Estimates for ideal, clean interfaces

Calculations on HfMo₂(110) with a Ni₃B(011) overlayer with estimated r²SCAN+rVV10 yield a work of separation W_sep of 5.44 J m⁻². With estimated r²SCAN+rVV10, we obtain for P6/mmm ThIr5(0001) on P4/mmm MnPd(110) a work of separation W_sep of 4.35 J m⁻².